Crystal & Space group & System & Functional & Remark & Ionization potential (IP) [eV] \\
\hline
BFO(001) & Pcca, no. 54 & from the bulk band edges & ML-r2SCAN & - & 6.06 \\
K3GaFe2O6 & Pnnm & (110) surface, from the bulk band edges & ML-HSE06 & - & 4.76 \\
SrSeF$_6$(11$\bar{2}$3) & R$\bar{3}$m, no. 166 & from the bulk band edges & ML-r2SCAN & - & 7.13 \\
dysprosium vanadate(101) & I4$_1$/amd, no. 141 & from the bulk band edges & ML-HSE06 & 4f levels left out & 6.85 \\
SnHfCa$_2$N$_4$(111) & P2/m, no. 10 & from the bulk band edges & ML-HSE06 & - & 4.14 \\
CoRaS$_2$(010) & P$\bar{1}$, no. 2 & from the bulk band edges & ML-r2SCAN & - & 3.69 \\
NH4PO2F2 & Pnma & (101) surface, from the bulk band edges & ML-HSE06 & - & 8.44 \\
VBiSrO$_5$(001) & Pbca, no. 61 & from the bulk band edges & ML-r2SCAN & - & 6.63 \\
InP2O6 & Cc & (001) surface, from the bulk band edges & ML-HSE06 & - & 7.51 \\
BaCaNiF6 & P-31c & (10-12) surface, from the bulk band edges & ML-HSE06 & - & 8.17 \\
SrCa3Ti5Bi2O17 & P2221 & (110) surface, from the bulk band edges & ML-r2SCAN & - & 5.87 \\
NbCuCl$_6$(100) & Fm$\bar{3}$m, no. 225 & from the bulk band edges & ML-r2SCAN & - & 6.11 \\